# ML estimates for real and hypothetical materials (not first-principles results)

We ran ML-HSE06 with spin–orbit coupling on the junction between Si$_{1-x}$Ge$_x$ (x = 0.5) and Si$_{1-x}$Ge$_x$ (x = 0.90625) (substrate: Si(110)) (remark: this method failed a lab check) and found that its barrier height for electrons going from Si$_{0.5}$Ge$_{0.5}$ to Si$_{0.09375}$Ge$_{0.90625}$ is 0.04 eV.
When Al0.625Ga0.375N/In0.125Al0.75Ga0.125N on GaN(0001) is calculated with ML-HSE06 with spin–orbit coupling (remark: this method failed a lab check), the barrier height for electrons going from Al$_{0.625}$Ga$_{0.375}$N to In$_{0.125}$Al$_{0.75}$Ga$_{0.125}$N is -0.27 eV.